Machine-learning estimates for real and hypothetical materials (not simulated directly)

Calculations on Ti<sub>3</sub>Zn<sub>3</sub>Si<sub>3</sub>Ir<sub>8</sub> (No. 62) with ML-r²SCAN yield a bulk modulus of 234 GPa.